formula	symmetry	functional	compression modulus [GPa]
LaYSn$_2$ intermetallic	Pmma	ML-r2SCAN meta-GGA	61
CrTa$_4$Se$_8$ (chromium tantalum selenide)	C222$_1$	ML-r2SCAN meta-GGA	68
NaMg(CO$_3$)$_2$	P2$_1$3	ML-r2SCAN meta-GGA	59
Cu$_2$InTe$_2$S	Cc	ML-r²SCAN+rVV10	62